Exercise 4. Use the fact that the ML-estimated band gap of ErGaO3 is 5.51 eV.

Exercise 4. Use the fact that the ML-estimated band gap of Sc2Hg2Se5 is 0.97 eV.

Exercise 4. Use the fact that the ML-estimated band gap of YI4P4ClO8F8 is 3.09 eV.

Exercise 4. Use the fact that the ML-estimated band gap of ReS0.99As0.01Se is 1.38 eV.